Calculated results with some random noise added

formula  space group  case  functional  remark  result
zinc-blende indium(III) phosphide  F-43m  vacancy-assisted diffusion of substitutional magnesium on indium sites, -4 charge state  approximate r2SCAN  The guest and the vacancy have formal charges of one sign, so they may repel, and be kept together only by the definition; In r2SCAN a form with the empty site further from the guest, or the host further rearranged, lies up to 0.2 eV below the lowest compact form  migration barrier (in all three dimensions) 1.4 eV
bcc niobium metal  Im-3m  vacancy-assisted diffusion of substitutional aluminum on niobium sites  approximate r2SCAN  -  migration barrier (in all three dimensions) 1.12 eV
wurtzite beryllia  P63mc  Ti_i diffusion, +4 charge state  approximate r2SCAN  In r2SCAN another form that isn't compact lies up to 0.1 eV below the one that the barrier counts from  migration barrier (within the (0 0 1) plane) 1.87 eV
bixbyite scandium(III) oxide  Ia-3  Sn_i diffusion, neutral  approximate r2SCAN  -  migration barrier (in all three dimensions) 2.37 eV
zinc-blende ZnSe  F-43m  Ga_i diffusion, +1 charge state  approximate r2SCAN  -  migration barrier (in all three dimensions) 0.98 eV
zinc-blende boron nitride  F-43m  Cr_i diffusion, +2 charge state, unpaired electrons: 2  approximate r2SCAN  -  migration barrier (in all three dimensions) 2.68 eV
fcc gold  Fm-3m  vacancy-assisted diffusion of substitutional titanium on gold sites  approximate r2SCAN  -  migration barrier (in all three dimensions) 0.54 eV
rutile stannic oxide  P42/mnm  P_i diffusion, +5 charge state  approximate HSE06  r2SCAN's barrier changed by +0.60 eV from the smaller supercell to the larger, so it may not be converged in the cell's size  migration barrier (along [0 0 1]) 1.59 eV
HfSiO4  I41/amd  Pd migration by the interstitial mechanism, zircon-type, charge +2  approximate HSE06  -  migration barrier (along [0 0 1]) 0.87 eV
BAs  F-43m  Be migration by the vacancy mechanism, zinc-blende, on B's site, paired with a vacancy of B, charge -4  approximate r2SCAN  The guest and the vacancy have formal charges of one sign, so they may repel, and be kept together only by the definition; In r2SCAN a form with the empty site further from the guest, or the host further rearranged, lies up to 0.3 eV below the lowest compact form; The r2SCAN search in 216 sites also met a path whose top is at only about 3.1 eV  migration barrier (in all three dimensions) 3.3 eV
SiC  F-43m  Ge migration by the interstitial mechanism, 3C, charge 0  approximate r2SCAN  -  migration barrier (in all three dimensions) 1.86 eV
SrTiO3  I4/mcm  vanadium migration by the interstitial mechanism, tetragonal, charge +5  approximate r2SCAN  -  migration barrier (in all three dimensions) 2.15 eV